# Output of a DFT surrogate for materials that may not exist

With ML-r2SCAN, we obtain for amorphous Sb oxynitride with 16% N (remark: a learned potential made the glass) a predicted electronic band gap taking tail states into account of 2.19 eV. With ML-r2SCAN, we obtain for Bi4 Mg6 Ni1 Rh1 in Pnnm a formation energy from the elements of -0.27 eV per atom.